These calculated values have been blurred a little, so none is exact

approximate HSE06 gives lanthanum incorporated on the hafnium sublattice next to zirconium incorporated on the hafnium sublattice (La_Hf–Zr_Hf) in HfO₂ (hafnium oxide) in Pca2₁, #29 a (0/−) defect level above the top of the valence band of 0.98 eV. approximate HSE06 gives boron incorporated on the silicon sublattice next to phosphorus incorporated on the silicon sublattice (B_Si–P_Si) in 4H-silicon carbide in P6₃mc, #186 an association energy (positive if bound) for B_Si⁻ + P_Si⁺ ⇌ (B_Si-P_Si)⁰ of -0.09 eV.